Estimated by a model fitted to DFT

monoclinic hafnium dioxide, complex formed by Ni in an interstitial position and H in an interstitial position (Ni<sub>i</sub>–H<sub>i</sub>) by estimated HSE (remark: shallow levels aren't counted) -> ε(3−/2−) − E<sub>v</sub> 5.68 eV
4H-SiC (space group P63mc), O on C's site next to Sc on C's site by ML-predicted HSE (remark: shallow levels aren't counted) -> acceptor ionization energy (1−/0) 2.45 eV
corundum aluminium oxide, diffusion of interstitial Mo, charge state 0 by estimated HSE -> migration barrier 2.54 eV